Compound; Symmetry; Case; Theory; Result
Sr8PtGe2O14; C2; -; ML-DFT (r2SCAN); highest figure of merit for piezoelectric energy harvesting 5.90 GPa
U3SrCs4O12; Im-3m; -; ML-r²SCAN shifted to the HSE06 gap; energy at which direct absorption first reaches 10 per micrometre 4.32 eV
ScTlTe2; I4/mcm; -; ML-r²SCAN shifted to the HSE06 gap + SOC; direct absorption coefficient at 589 nm 14.9 per μm
ZnTiNi2; Fm-3m; -; ML-DFT (r2SCAN); energy advantage of parallel spin alignment over the best alternative arrangement 4 meV per magnetic atom
Rh8Co26InTi; I-42m; -; ML-DFT (r2SCAN); cohesive energy per atom 4.84 eV/atom
CrV2N; P4/mmm; -; ML-DFT (r2SCAN); interband imaginary permittivity ε″ at 2 eV 28.0
NiPd4Ga; P-6m2; -; ML-DFT (r2SCAN); real part of the dielectric function at 633 nm -8.8
ZrWTeSeS2; I4/m; at 300 K; ML-r²SCAN+rVV10; phonon thermal conductivity (κph) 7.3 W/mK